Surrogate-model predictions

- SrGeTeO$_{6}$(11$\bar{2}$0) grown on InGaP$_{2}$(001) [zincblende (100)]: estimated r²SCAN+rVV10 work of separation per unit area 1.25 J/m2
- P6/mmm YGa2(10-11) on P63/mmc PtSn(10-10): estimated r²SCAN+rVV10 work of separation per unit area 1.85 J/m2